Machine-learning estimates for materials that may not exist (not first-principles results).

| compound | space group | case | theory | remark | ionization potential [eV] |
|---|---|---|---|---|---|
| (0 0 1) barium metaphosphate surface | P2_1/c, #14 | from the bulk band edges | ML-HSE06 hybrid DFT | - | 9.02 |
| FrH2AsO4 | Fdd2 | (301) surface, from the bulk band edges | ML-r2SCAN meta-GGA | - | 6.89 |
| (0 0 1) LiPd2C3H surface | P2_1/c, #14 | from the bulk band edges | ML-r2SCAN meta-GGA | - | 4.25 |
| (1 0 1) ordered AlAs0.5Sb0.5 surface | I-42d, #122 | from the bulk band edges | ML-r2SCAN meta-GGA | - | 5.10 |
| (1 0 0) ZnTl2Se4 surface | I-4, #82 | from the bulk band edges | ML-r2SCAN meta-GGA | - | 6.06 |
| (0 1 0) Hf3TiZnO9 surface | Cmm2, #35 | from the bulk band edges | ML-HSE06 hybrid DFT | - | 8.37 |
| SrCu4Te3 | Cmcm | (101) surface, from the bulk band edges | ML-r2SCAN meta-GGA | - | 4.08 |
| (0 1 0) BaGeS2 surface | Pmc2_1, #26 | from the bulk band edges | ML-HSE06 hybrid DFT | - | 4.78 |
| (11-24) cadmium selenide surface | P6_3mc, #186 | from the bulk band edges | ML-HSE06 hybrid DFT | - | 6.30 |
| (0 1 1) BaAl2GeO3N2 surface | P2_12_12_1, #19 | from the bulk band edges | ML-r2SCAN meta-GGA | - | 5.28 |
| (1 0 0) In2SiO5 surface | C2/c, #15 | from the bulk band edges | ML-r2SCAN meta-GGA | - | 7.25 |
| (0 1 0) gallium niobate surface | C2/m, #12 | from the bulk band edges | ML-HSE06 hybrid DFT | - | 8.27 |
| YRhO3 | Pnma | (100) surface, from the bulk band edges | ML-r2SCAN meta-GGA | - | 4.85 |
| NaCrF4 | P21/c | (10-1) surface, from the bulk band edges | ML-HSE06 hybrid DFT | - | 8.67 |
| (0 0 1) SrPF5 surface | P2_1/c, #14 | from the bulk band edges | ML-HSE06 hybrid DFT | - | 7.79 |
| (1 0 1) MnCuF6 surface | P-1, #2 | from the bulk band edges | ML-HSE06 hybrid DFT | - | 10.10 |
| (1 1 0) NaWSbO6 surface | Pbcn, #60 | from the bulk band edges | ML-HSE06 hybrid DFT | - | 8.86 |
| (0 0 1) MgSi7P2 surface | I-4m2, #119 | from the bulk band edges | ML-r²SCAN+rVV10 | - | 4.37 |
| SmCuO2 | R-3m | (11-20) surface, from the bulk band edges | ML-HSE06 hybrid DFT | 4f levels left out | 4.77 |
| TlCr3Se5 | C2/m | (001) surface, from the bulk band edges | ML-r2SCAN meta-GGA | - | 4.30 |
| CuBe2GaSe4 | I-42m | (001) surface, from the bulk band edges | ML-HSE06 hybrid DFT | - | 5.54 |
| (0 2 1) LuAgMg2S4 surface | Cmmm, #65 | from the bulk band edges | ML-HSE06 hybrid DFT | - | 5.57 |
| (1 0 0) yttrium trifluoride surface | P4/nbm, #125 | from the bulk band edges | ML-HSE06 hybrid DFT | - | 10.54 |
| Cs8Ti4Mo3Cl32 | C2/m | (20-1) surface, from the bulk band edges | ML-HSE06 hybrid DFT | - | 5.92 |